Surrogate-model predictions for possibly hypothetical materials (not simulated directly):

We ran ML-r2SCAN on amorphous B64Ca33Al3 oxynitride with 44% N (remark: a learned potential made the glass) and found that its static dielectric constant ε0 is 8.6.
We ran ML-r²SCAN+rVV10 on the (210) surface of PtBi (Pnma) and found that its E_vac − EF is 4.31 eV.
When Au7Pd2LaCa3 (P-62m) is calculated with ML-r2SCAN, the K0 is 84 GPa.
We ran ML-HSE06 on amorphous Se59Al24La17 oxynitride with 39% N (remark: a learned potential made the glass) and found that its predicted band gap including tail states is 3.48 eV.
When amorphous Si93P4B3 oxide is calculated with ML-r²SCAN+rVV10 (remark: a learned potential made the glass), the material density is 2.21 g/cm³.
We ran ML-r²SCAN+rVV10 on a (21-31) slab of Rh2Ru3Ac (P6/mmm) and found that its E_vac − EF is 3.97 eV.
We ran ML-r²SCANh on SrHf(PO4)2 (P3) and found that its high-frequency dielectric constant is 2.78.
When Ca vacancy diffusion in ordered CaZr0.5Ti0.5O3 (Fm-3m) (ion charge: 2, path: the easiest) is calculated with ML-HSE06 on a learned potential's paths, the migration barrier Em is 2.43 eV.
We ran ML-r2SCAN on Ga4Co5As2 (R-3m) and found that its formation energy from the elements is -0.11 eV/atom.
We ran ML-r²SCAN+rVV10 on Sr3Ba9Se4S8 (P1) and found that its conduction-band effective mass is 0.51 m_0.
We ran ML-HSE06 on AgMnSe2O8 (P-1) and found that its predicted band-gap energy is 2.61 eV.
We ran ML-r²SCAN+rVV10 on amorphous Ga19Ge29Si3S49 (remark: a learned potential made the glass) and found that its energy of formation is -0.36 eV/atom.